# Surrogate-model predictions for materials that may not exist (not calculations)

Task: estimate the ML-r2SCAN+U result for orthorhombic Al₂WSe₃S₃ (No. 62).
Answer: universal anisotropy index 3